# Estimates from a network trained on simulations for known or invented materials

At the ML-r2SCAN+rVV10 with HSE06 band edges level, Rh(001) on ZnTiO3(10−14) (ilmenite structure) shows a Schottky barrier height for electrons of 1.76 eV. At the ML-r2SCAN, averaged at 300 K, over all directions level, Zn2Ge2As3P in Cm shows an avg. mh* of 0.293 m0.